However they are worded, all statements below give machine-learned estimates of the named method's results, not calculations or measurements. Some random noise has been added.

Method: ML-estimated HSE06; property: neutral-pair binding energy; structure: the Sb_Si substitutional defect and an interstitial Li atom on neighbouring sites in silicon; value: 0.0 eV.
The table lists the ML-estimated HSE06 defect-pair binding energy for a defect pair in SiGe with one S atom in place of a host Ge atom next to one W atom in place of a host Si atom (remark: all defects neutral) as about 2.04 eV.
Modelling interstitial C trapped by the Sb2V cluster in germanium with ML-estimated HSE06, one finds that the incremental binding energy (separate cluster and interstitial minus the combined complex, all neutral) is about 3.1 eV.
ML-estimated HSE06 predicts the neutral-interstitial binding energy for an interstitial S atom held at a vacant site bordered by two Te in substitutional positions in Si to be 3.34 eV.
Within ML-estimated HSE06, the pair stabilization energy (energy saved by combining two neutral defects into a neutral complex) for Ta at an interstitial site as a nearest neighbour of substitutional Zr on the Si site in SiGe comes to about 1.2 eV.
Evaluating the interstitial trapping energy (energy before capture minus energy after, neutral charge states throughout) for an interstitial Na atom added to a vacancy decorated with four Mg on adjacent substitutional sites in germanium with ML-estimated HSE06 gives 1.0 eV.
The ML-estimated HSE06 prediction for the defect-defect binding energy of a complex of an extra B atom between lattice sites and Mg occupying one Ge site at nearest-neighbour separation in SiGe, ordered as zinc blende (the real alloy is random) (remark: all defects neutral) is about 4.3 eV.
In the ML-estimated HSE06 description of the first-neighbour pair formed by substitutional C on the Ge site and the Na-on-Ge substitution in Ge (Fd-3m) (remark: all defects neutral), the pair binding energy is 1.3 eV.
The ML-estimated HSE06 data give the binding energy of the added interstitial for germanium containing Ru at an interstitial site attached to a complex of one vacancy and three Al on adjoining lattice sites (remark: all defects neutral) as 3.0 eV.
Our ML-estimated HSE06 estimate of the sequential binding energy (energy with which the preformed neutral cluster holds one further neutral interstitial) for Ge (Fd-3m) containing the Ta_i defect attached to a vacancy decorated with two N on adjacent substitutional sites is 5.0 eV.
The ML-estimated HSE06 functional places the pair stabilization energy (energy saved by combining two neutral defects into a neutral complex) for the Be_Ge substitutional defect next to the S interstitial in SiGe, ordered as zinc blende (the real alloy is random) at 1.30 eV.
Checked the ML-estimated HSE06 neutral complex binding energy for Na at a site normally held by Ge next to substitutional P on the Si site in SiGe, ordered as zinc blende (the real alloy is random) and got 2.30 eV.
The pair binding strength (energy by which the neutral pair lies below its separate neutral constituents) obtained with ML-estimated HSE06 for Ag at a site normally held by Si in the first coordination shell of Nb occupying one Ge site in SiGe is 1.6 eV.
If ML-estimated HSE06 is used for the nearest-neighbour configuration of the Cu_i defect and an interstitial C atom in Ge (Fd-3m), the resulting binding energy (separated minus paired, all defects neutral) is 1.4 eV.
In this work, the defect-pair binding energy for one Al atom in an interstitial position and a single Ti interstitial in adjacent positions in the Ge lattice (remark: all defects neutral) at the ML-estimated HSE06 level is 1.21 eV.
The entry for interstitial Ti attached to a vacancy whose nearest neighbours include four As in germanium (remark: all defects neutral) records the ML-estimated HSE06 interstitial-to-cluster binding energy as 2.22 eV.
In the ML-estimated HSE06 description of a pair of adjacent defects in SiGe, ordered as zinc blende (the real alloy is random) comprising vanadium on the Si sublattice and an extra Nb atom between lattice sites (remark: all defects neutral), the binding energy is 2.11 eV.
In this work, the binding energy (separated minus paired, all defects neutral) for the Ta interstitial adjacent to the Pt interstitial in SiGe (F-43m) at the ML-estimated HSE06 level is about 1.0 eV.
